| crystal | symmetry | theory | average phonon frequency [cm^-1] |
|---|---|---|---|
| hexagonal KRbF2 | P6_3/mmc | ML-r²SCAN+rVV10 | 153 |
| tetragonal Ba2GeB | I4/mmm | ML-DFT-r2SCAN | 180 |
| YGePaO6 | C2/c | ML-r²SCAN+U | 353 |
| orthorhombic ScNaGeO4 | Pnma | ML-DFT-r2SCAN | 371 |